According to ML-r2SCAN with HSE06 band edges, a vanadium interstitial in MgV₂Se₆ (space group Pbcn) (in the growth that favours it most) (remark: further charges may be stable) has a defect formation energy at mid-gap of 1.03 eV.
According to ML-r2SCAN+rVV10 with HSE06 band edges, v_S in ordered CdS₀.₇₅Se₀.₂₅ (space group P4̄3m) (in the growth that favours it most) (remark: further charges may be stable) has a defect formation energy at mid-gap of 1.22 eV.